A fitted model's guesses for real and hypothetical materials (not first-principles results).

compound & space group & system & functional & remark & result \\
\hline
interface of AlGaSb (6.25% Al) with In0.125Al0.875As0.125Sb0.875 (substrate: GaSb(001)) & - & - & ML-HSE06 + SOC & this method failed a lab check & hole barrier from the first layer into the second 0.40 eV \\
AlNa2 & I4/mmm & - & ML-r2SCAN+rVV10 & - & formation energy 0.05 eV/atom \\
In21Ga7Co8Cu4Au8 & Fm-3m & - & ML-DFT (r2SCAN) & - & estimated band gap 0.00 eV \\
CrPd6Ag & P4/mmm & (111) surface & ML-RPBE & - & adsorption energy of CH3 by RPBE 0.76 eV \\